monoclinic ordered LaZr0.5Ti0.5SbO6(100) slab (P2_1, #4) by ML-r2SCAN -> γ_surf 1.1 J m-2
trigonal Ni8Ge(0001) slab (P3m1, #156) by ML-PBEsol -> γ_surf 2.0 J m-2